# Surrogate-model predictions for known or invented materials

ML-r2SCAN meta-GGA gives Sr3Zn2Cd3Ni2PtO12 (P-1, triclinic) a predicted band gap of 1.11 eV. ML-r2SCAN meta-GGA predicts that the Ga3Al–amorphous HfO2 interface (remark: a learned potential made the glass; this method failed a lab check) has a Φ_m,eff of 3.68 eV. ML-r²SCANh predicts that Na2HgGeTe4 (I-4, tetragonal) has a formation energy from the elements of -0.52 eV/atom. ML-HSE06 hybrid DFT gives a N monovacancy (V_N) in Zn3CrN4 (Pmn21, orthorhombic) (remark: further charges may be stable) a (0/1-) level relative to the valence band maximum of 1.89 eV. ML-r2SCAN meta-GGA gives amorphous Ni64Zr36 oxide (remark: a learned potential made the glass) a static dielectric constant ε_0 of 17.6. ML-r²SCAN+rVV10 with HSE06 band edges gives Re(0001) on top of sinoite-type Si2N2O(010) an electron Schottky barrier of 4.10 eV. ML-r²SCAN+rVV10 with HSE06 band edges gives ScTaO4(110) [P2/c] with a Cu2SnTe3(010) [Imm2] overlayer (remark: this method failed a lab check) an electron Schottky barrier of 2.10 eV. ML-r2SCAN meta-GGA gives a neutral Si vacancy in P3Si2S8 (P21/c) (Si-rich) a formation energy of 1.80 eV. ML-r²SCAN with HSE06 band edges gives a Sc monovacancy (V_Sc) in In3ScO6 (Ia-3, cubic) (remark: further charges may be stable) a (1+/0) level relative to the valence band maximum of 1.28 eV. ML-r2SCAN meta-GGA gives Rh2Si on GaP(001) an interface energy per unit area of 0.92 J/m^2. ML-r²SCAN with HSE06 band edges predicts that VPd3 on GaN(0001) (remark: this method failed a lab check) has an electron Schottky barrier of 1.08 eV. an ML model of a dielectric-dependent hybrid with spin–orbit coupling predicts that the interface of LaInO3 with SrZrO3 grown on KTaO3(001) (remark: this method failed a lab check) has a conduction-band offset (SrZrO3 minus LaInO3) of 0.25 eV. ML-r²SCAN+rVV10 predicts that Cd3ZnO4 (Pmn21, orthorhombic) has a shear modulus μ of 19.6 GPa. ML-r2SCAN meta-GGA gives Ti4CuGa3 (P4/mmm, tetragonal) a formation energy from the elements of -0.42 eV/atom. ML-r2SCAN meta-GGA gives SrMg3SiN4 (I41/a) (remark: without LO-TO splitting) a highest optical phonon frequency at Γ of 875 cm-1. ML-HSE06 hybrid DFT gives non-crystalline Se0.65Ge0.27Sb0.08 (remark: a learned potential made the glass) a predicted band gap E_g excluding band-tail states of 2.23 eV. ML-HSE06 hybrid DFT gives Al on Zn's site in Mg3ZnO4 (Cm) (remark: further charges may be stable) a (1+/0) level relative to the valence band maximum of 4.26 eV. ML-r²SCAN+rVV10 gives non-crystalline Te0.4Ag0.32Ge0.17S0.11 (remark: a learned potential made the glass) a mass per unit volume of 6.37 g cm⁻³. ML-r2SCAN meta-GGA gives the (010) surface plane of ScAgMgZnSe4 (P2221, orthorhombic) a specific surface energy of 0.42 J/m^2. ML-r²SCAN+rVV10 with HSE06 band edges gives LaOS(111) [Cmce] with a ZrRh3(110) [Pm-3m] overlayer (remark: this method failed a lab check) an electron Schottky barrier of 1.41 eV. ML-r²SCAN+rVV10 gives amorphous Si70P19Ti11 oxide (remark: a learned potential made the glass) a Young's modulus (Y) of 61 GPa. ML-r²SCAN+rVV10 predicts that non-crystalline Ba0.73Ti0.14Hf0.07Si0.06O1.27 (remark: a learned potential made the glass) has a formation energy per atom (E_form) of -3.19 eV/atom. ML-r²SCAN+rVV10 gives Ru(0001) on top of Mn5Si3-type Ti5Si3(10−10) (remark: this method failed a lab check) a separation work of 5.01 J/m^2. ML-r2SCAN meta-GGA predicts that non-crystalline tantalum silicon aluminum oxynitride (Ta0.52Si0.43Al0.05O1.31N0.617) (remark: a learned potential made the glass) has a formation energy per atom (ΔE_f) of -2.23 eV/atom. ML-r2SCAN meta-GGA gives a neutral Y monovacancy (V_Y) in Y4As5P5Rh6 (P-3m1, trigonal) (Y-rich) a formation energy of 4.21 eV. ML-r²SCAN+rVV10 gives non-crystalline Zr0.43Hf0.36La0.12Si0.09O1.94 (remark: a learned potential made the glass) a formation energy per atom (E_form) of -3.65 eV/atom. ML-r²SCAN+rVV10 with HSE06 band edges gives CoAl(110) on top of TiO2(001) (brookite type) an electron Schottky barrier of 0.48 eV. ML-r²SCAN+rVV10 with HSE06 band edges gives the Ba3V2O8(0001) [R-3m]/CdS(111)B [F-43m] heterointerface, coincidence cell 2 a valence-band offset (Ba3V2O8 minus CdS) of -1.38 eV. ML-r2SCAN meta-GGA predicts that non-crystalline Al0.41Si0.25B0.24K0.1O1.52 (remark: a learned potential made the glass) has a static dielectric constant ε_0 of 5.42. ML-r2SCAN meta-GGA gives Be3Al3B3As8 (Fdd2, orthorhombic) an optical permittivity ε_opt of 9.3. ML-r2SCAN meta-GGA gives BaMgC (P4/nmm, tetragonal) a predicted band gap of 0.00 eV. ML-DFT (PBEsol) predicts that TiV2AlB4 (P63/mmc, hexagonal) has a B_0 of 221 GPa.